ML estimates for known or invented materials.

Compound  Space group  Method  Remark  Top optical phonon [cm⁻¹]
Se₃SnZr  C2/m, no. 12  ML-r2SCAN+rVV10  without LO-TO splitting  240
Li2SrTiO4  P3121  ML-DFT (r2SCAN)  without LO-TO splitting  812
CaO₄W  Pbcn, no. 60  ML-DFT (r2SCAN)  without LO-TO splitting  929
CuEuFeO₅Ra  P4mm, no. 99  ML-r2SCAN+U  without LO-TO splitting  621
AgMg₂ScSe₄  C2/c, no. 15  ML-DFT (r2SCAN)  without LO-TO splitting  292
FeHfNbO₆  P4₂nm, no. 102  ML-DFT (r2SCAN)  without LO-TO splitting  818
MgSe  P6₃/mmc, no. 194  ML-r2SCAN+rVV10  without LO-TO splitting  321
Ge₂MgO₅  P-1, no. 2  ML-DFT (r2SCAN)  without LO-TO splitting  862